Predictions of a model fitted to DFT for real and hypothetical materials.

the Y-Ir-Al compound Y₂Ir₂Al in Immm was studied in ML-r²SCAN, where its imaginary dielectric function ε_2(633 nm) equals 12.8.
Ge₂SeS₂ in Cc was studied in ML-r2SCAN+rVV10 and r2SCAN, where its polaronic electron mass equals 1.44 m_0.